| crystal | space group | theory | predicted Eg [eV] |
|---|---|---|---|
| Cs4K2BaP2Te | R-3m | ML-DFT-HSE06 | 1.3 |